CaHfVO5 in C2/c, #15
functional: ML-r2SCAN+U
me*: 2.0 m₀